Estimates for ideal, clean interfaces

Ti3Al(0001)/hexagonal Co(0001); ML-predicted r²SCAN+rVV10; interface separation energy: 4.78 J m-2
Ni2Si(101)/ZnCr2O4(110); ML-predicted r²SCAN+rVV10 (remark: this method failed a lab check: work of separation); interface separation energy: 1.89 J m-2
CuS2(100)/LaOCl(001); ML-predicted r²SCAN+rVV10 (remark: this method failed a lab check: work of separation); interface separation energy: 0.53 J m-2
TaSb2(10-1)/PdHg(101); ML-predicted r²SCAN+rVV10; interface separation energy: 1.28 J m-2
Al2Ge2O7(110)/CuGaS2(103); ML-predicted r²SCAN+rVV10; interface separation energy: 1 J m-2
CuMnAs(001)/BaI2(001); ML-predicted r²SCAN+rVV10 (remark: this method failed a lab check: work of separation); interface separation energy: 0.67 J m-2
TaNi2(112)/LiF(100); ML-predicted r²SCAN+rVV10 (remark: this method failed a lab check: work of separation); interface separation energy: 0.87 J m-2
ZrTe(10-11)/BaAgSb(10-10); ML-predicted r²SCAN+rVV10 (remark: this method failed a lab check: work of separation); interface separation energy: 1.04 J m-2
Li2Te(111)/SnO2(110); ML-predicted r²SCAN+rVV10; interface separation energy: 0.87 J m-2
Nb(111)/Mo2B(001); ML-predicted r²SCAN+rVV10; interface separation energy: 4.75 J m-2
P4/mmm FePt(001) on Fd-3m LaRu2(100); ML-predicted r²SCAN+rVV10; interface separation energy: 4.21 J m-2
Cu3Au(111)/Ac(111); ML-predicted r²SCAN+rVV10; interface separation energy: 2.57 J m-2
VTc(110)/PtTe2(0001); ML-predicted r²SCAN+rVV10; interface separation energy: 2.06 J m-2
P-421c Pd4Se(001) on Pa-3 SrN2O6(100); ML-predicted r²SCAN+rVV10 (remark: this method failed a lab check: work of separation); interface separation energy: 0.59 J m-2
RuAl(100)/Cu2CdGeTe4(001); ML-predicted r²SCAN+rVV10 (remark: this method failed a lab check: work of separation); interface separation energy: 3.26 J m-2
TaB2(10-11)/W2B(211); ML-predicted r²SCAN+rVV10; interface separation energy: 4.16 J m-2